Surrogate-model predictions

formula  functional  remark  work of separation [J/m²]
I4/mmm Pt2Si(100) on I4/mmm TaNi2(001)  surrogate r2SCAN+rVV10  -  3.87
P42/mnm SnO2(110) on Fm-3m CeO2(110)  surrogate r2SCAN+rVV10  -  1.3
cubic LaRu2(111) on hexagonal Nb2AlC(0001)  surrogate r2SCAN+rVV10  -  3.29
Im-3m Cr(110) on Fm-3m ThN(100)  surrogate r2SCAN+rVV10  -  2.18
Fm-3m Ca(110) on Pnnm PtGe2(010)  surrogate r2SCAN+rVV10  -  2.59
hexagonal MoN(10-10) on L12 ScRh3(100)  surrogate r2SCAN+rVV10  -  4.63
cubic ThN(100) on hexagonal YCu5(0001)  surrogate r2SCAN+rVV10  -  2.26
BiOCl(001) (matlockite structure) with a K(110) overlayer  surrogate r2SCAN+rVV10  this method failed a lab check: a work of adhesion's change between two substrates  0.72
body-centered tetragonal In(101) on monoclinic GdNbO4(010)  surrogate r2SCAN+rVV10  this method failed a lab check: work of separation  0.41
trigonal Ta2C(01-11) on orthorhombic MoP2(111)  surrogate r2SCAN+rVV10  -  3.36
rhombohedral SrSn2As2(0001) on rhombohedral Ge4As2Te7(0001)  surrogate r2SCAN+rVV10  this method failed a lab check: work of separation  0.45
P63/mcm Nb5N6(10-10) on Fm-3m BaS(100)  surrogate r2SCAN+rVV10  this method failed a lab check: work of separation  1.62
R-3m Sr2NBr(10-14) on F-43m ZnTe(110)  surrogate r2SCAN+rVV10  -  0.66
hexagonal Nb4AlC3(0001) on hexagonal BaAg5(11-21)  surrogate r2SCAN+rVV10  -  2.57
AlB2-type YSi2(10-10) on hexagonal ZnS(10-10) [4H polytype]  surrogate r2SCAN+rVV10  this method failed a lab check: work of separation  0.73
P6/mmm SrAg5(0001) on P4mm BaTiO3(100)  surrogate r2SCAN+rVV10  this method failed a lab check: work of separation  1.2